Surrogate-model predictions

ML-predicted r2SCAN+rVV10 predicts that P-3m1 Ni2In3 (0001) deposited on P-6m2 TaN (10-10) has a W_sep of 1.23 J/m2.
ML-predicted r2SCAN+rVV10 predicts that R-3c Ni3C (10-14) deposited on Pm-3m Ni3Si (100) has a W_sep of 4.42 J/m2.
ML-predicted r2SCAN+rVV10 predicts that C2/m TaSb2(10-1) on P6/mmm LaGa2(0001) has a W_sep of 2.22 J/m2.
ML-predicted r2SCAN+rVV10 predicts that P-3m1 Sc2C (0001) deposited on P6/mmm LaCu2 (0001) has a W_sep of 2.99 J/m2.
ML-predicted r2SCAN+rVV10 predicts that Pm-3m FeNi3(100) on P212121 ZnO2H2(101) (remark: this method failed a lab check: work of separation) has a W_sep of 0.92 J/m2.
ML-predicted r2SCAN+rVV10 predicts that CoAl(110) on Mg-ended KMgF3(001) (cubic perovskite structure) (remark: this method failed a lab check: a work of adhesion's change between two substrates) has a W_sep of 0.5 J/m2.
ML-predicted r2SCAN+rVV10 predicts that P6/mmm YCu5(0001) on I41/a SrAu2O4(110) (remark: this method failed a lab check: work of separation) has a W_sep of 4.25 J/m2.
ML-predicted r2SCAN+rVV10 gives Fd-3m LuRh2(100) on Pm-3m ScPt3(110) a W_sep of 4.37 J/m2.
ML-predicted r2SCAN+rVV10 predicts that the interface between Sc (0001) and rutile-structured SnO2 (101) (remark: this method failed a lab check: a work of adhesion's change between two substrates) has a W_sep of 6.82 J/m2.
ML-predicted r2SCAN+rVV10 gives I4/mcm Ir3Si(001) on Pm-3m TlCl(100) (remark: this method failed a lab check: work of separation) a W_sep of 0.91 J/m2.
ML-predicted r2SCAN+rVV10 predicts that P4/mmm CuAu (001) deposited on I-42d AgInSe2 (110) (remark: this method failed a lab check: work of separation) has a W_sep of 1.73 J/m2.
ML-predicted r2SCAN+rVV10 gives P6_3/mcm Mn5Ge3 (10-10) deposited on P4/nmm BaZrN2 (001) (remark: this method failed a lab check: work of separation) a W_sep of 0.87 J/m2.